Machine-learning estimates, not calculations

Compound & Space group & System & Theory & Result \\
\hline
HfZrO4 & Pc & Zn in place of one Hf atom beside N substituting for O, an ordered alloy & surrogate HSE06 & binding energy (positive if they attract) (N_O(+1) + Zn_Hf(-2) → N_O–Zn_Hf(-1)) 1.04 eV \\
wurtzite GaN & P63mc & nearest-neighbour configuration of one Na atom in place of a host Ga atom and Sc at a site normally held by Ga & ML-HSE06 & fixed-charge binding energy for Na_Ga(-2) + Sc_Ga(0) → Na_Ga–Sc_Ga(-2) 0.02 eV \\
monoclinic ZrO2 & - & substitutional Li on the Zr sublattice next to a Cl interstitial & ML-HSE06 & binding energy (positive if they attract) (between neutral defects) 3.27 eV \\
baddeleyite-type HfO$_2$ & - & manganese in an interstitial position next to vanadium in an interstitial position & ML-HSE06 hybrid DFT & binding energy of the complex for (Mn$_{\mathrm{i}}$-vanadium$_{\mathrm{i}}$)$^{+4}$ from Mn$_{\mathrm{i}}^{+2}$ + vanadium$_{\mathrm{i}}^{+2}$ (energy released on pairing) -0.41 eV \\
β-Ga2O3 & - & Ge substituting for Ga next to a C_i interstitial & estimated HSE06 & binding energy with the Fermi level at mid-gap -0.68 eV \\
α-Al2O3 & R-3c & Fe at an Al site next to Ga replacing an Al atom & ML-predicted HSE06 & energy lowering upon pairing, Fe_Al(0) + Ga_Al(0) → Fe_Al–Ga_Al(0) 0 eV \\
zinc-blende InP & - & Ga on P's site next to Si on In's site & ML-estimated HSE06 & energy released by the reaction Ga_P(-1) + Si_In(+1) → Ga_P–Si_In(0) 0.78 eV \\
diamond & - & germanium in place of one carbon atom next to a lithium atom at an interstitial site & surrogate HSE06 & reaction energy gain for Ge_C(0) + Li_i(-1) → Ge_C–Li_i(-1) 1.48 eV \\